## Ce2BeBO6 (No. 82)
ML-r2SCAN results
maximum magnetic moment on an individual atom: 0.81 μB

## La3AlVS7 (No. 173)
ML-r2SCAN results
hole DOS mass m_dh: 6.4 m0